Estimates for ideal, clean interfaces

With surrogate r2SCAN+rVV10, we obtain for Pm-3m NbRh3(100) on P4/mmm TiAlN2(001) [rock salt (100)] an interfacial work of separation of 3.5 J/m². With surrogate r2SCAN+rVV10, we obtain for tetragonal BaCu2O2(100) with an orthorhombic BaPdS2(010) overlayer an interfacial work of separation of 1 J/m². With surrogate r2SCAN+rVV10, we obtain for F-43m AlSb(100) on Pa-3 MgSe2(100) an interfacial work of separation of 1 J/m². Calculations on the Y(0001)/Al2O3(11−20) (corundum structure) interface with surrogate r2SCAN+rVV10 (remark: this method failed a lab check: a work of adhesion's change between two substrates) yield an interfacial work of separation of 2.2 J/m². Calculations on orthorhombic IrGe(011) with a hexagonal Nb3Te4(10-10) overlayer with surrogate r2SCAN+rVV10 yield an interfacial work of separation of 1.7 J/m². Calculations on tetragonal LiOH(001) with a tetragonal Sr4As2O(001) overlayer with surrogate r2SCAN+rVV10 yield an interfacial work of separation of 0.8 J/m². Calculations on CaCu5-type ThIr5(11-21) with a monoclinic Nb2Se(001) overlayer with surrogate r2SCAN+rVV10 yield an interfacial work of separation of 2.8 J/m². With surrogate r2SCAN+rVV10, we obtain for cubic KZnF3(100) with a cubic PbTe(100) overlayer an interfacial work of separation of 0.5 J/m². With surrogate r2SCAN+rVV10, we obtain for the Cu3Au(111)/NaCl(110) (rock salt structure) interface (remark: this method failed a lab check: a work of adhesion's change between two substrates) an interfacial work of separation of 0.6 J/m². Calculations on bcc Li(110) with a cubic ZrRh3(100) overlayer with surrogate r2SCAN+rVV10 yield an interfacial work of separation of 3 J/m². Calculations on pyrite-type CuS2(110) with a tetragonal W2B(001) overlayer with surrogate r2SCAN+rVV10 yield an interfacial work of separation of 4.2 J/m². With surrogate r2SCAN+rVV10, we obtain for body-centered tetragonal In(110) with a bcc Nb(100) overlayer an interfacial work of separation of 3.1 J/m².